Rough figures, taken from calculations and perturbed at random

Compound	System	Functional	Remark	E(+/3+) - E_VBM [eV]
theta-aluminium oxide	defect pair of an O monovacancy and Hf substituting for Al	approximate HSE06 hybrid DFT	Hf_Al–v_O(+3) has rearranged away from the named sites	3.05